## tetragonal W₆Rh₅Ru₃Mo₄Co₂ [P4/mmm]
ML-r2SCAN results
Debye temperature T_D: 442 K

## MgSc4Al5 [P4/mmm]
ML-r2SCAN results
Debye temperature T_D: 467 K

## Sr4Mg4SiGe3 [Cm]
ML-r2SCAN results
Debye temperature T_D: 336 K

## Sr5Cr2Bi [I4/mcm]
ML-r2SCAN results
Debye temperature T_D: 187 K

## Rb2MnH5 [P4/mmm]
ML-r2SCAN+U results
Debye temperature T_D: 263 K

## tetragonal Pd₅BeO [P4₂/mnm]
ML-r2SCAN results
Debye temperature T_D: 310 K

## NaLaAuSe4O16 [R-3m]
ML-r2SCAN results
Debye temperature T_D: 266 K

## monoclinic PtTa₂Se₇ [C2/m]
ML-r2SCAN+rVV10 results
Debye temperature T_D: 194 K

## Mg2V4GaSn [R-3m]
ML-r2SCAN results
Debye temperature T_D: 401 K

## Hf2TaAl [Pbam]
ML-r2SCAN results
Debye temperature T_D: 275 K

## RhIr5 [P4/mmm]
ML-r2SCAN results
Debye temperature T_D: 458 K

## orthorhombic Rh₄Sr₃Si₄ [Immm]
ML-r2SCAN results
Debye temperature T_D: 351 K

## SrPt6Ga4 [P4mm]
ML-r2SCAN results
Debye temperature T_D: 243 K

## monoclinic IrLa₃Ca [C2]
ML-r2SCAN results
Debye temperature T_D: 148 K

## Cs2In5Co20Ag3Se40 [P4mm]
ML-r2SCAN results
Debye temperature T_D: 239 K

## orthorhombic GaNb₂PtLa [Imm2]
ML-r2SCAN results
Debye temperature T_D: 255 K